Estimates only: a machine-learned model predicted what each named method would give, and no value below is a calculation or measurement. Some random noise has been added.

Checked the surrogate hybrid DFT (HSE06) incremental interstitial binding energy for an extra Al atom between lattice sites held at a vacancy whose nearest neighbours include one Al in α-germanium (remark: all defects neutral) and got about 4.18 eV.
Estimated interfacial work of separation for NiAl (110)/ε-TaN-structured TaN (11$\bar{2}$0) with 4.8 atoms of C per square nanometre between film and substrate (remark: this method has passed no lab check, and failed one on pairs that react) (surrogate r2SCAN+rVV10): about 2.1 J/m2.
We consider a pair made of a substitutional Ni impurity at the Ge site and a substitutional H impurity at the O site in α-quartz GeO₂ (P3₁21), for which the surrogate hybrid DFT (HSE06) binding energy E_b (neutral defects, energy released on pairing) is 2.5 eV.
For the Bi (0001)/V-terminated V$_2$AlC (0001) junction incorporating 3.5e14 H atoms per square centimetre (remark: not checked against measurements), the relaxed work of separation (impurity left on the energetically preferred surface) expected from surrogate DFT (r2SCAN) is 1.50 J/m2.
Question: For a single Al interstitial at the buried interface of LaGe (relaxed from COD 7222537)-covered SiGe (110) (remark: an idealized interface), what is the segregation energy (minimum dopant energy over interface sites minus its energy within the semiconductor) in surrogate DFT (r2SCAN)? Answer: -2.9 eV.
For an overlayer of Pd (111) on ZnO (10$\bar{1}$0) with Mg at 1/4 monolayer coverage at the buried interface (remark: this method failed a lab check: a work of adhesion's change between two substrates), we find the surrogate r2SCAN+rVV10 relaxed work of separation (cost per unit area of detaching the film, with the impurity on the more favourable face) to be 2.3 J/m2.
